Compound  Symmetry  Method  Predicted onset energy in excess of the band gap Eg [eV]
SrLa2F8  C2/m  ML-r²SCAN shifted to the HSE06 gap with spin–orbit coupling  0.117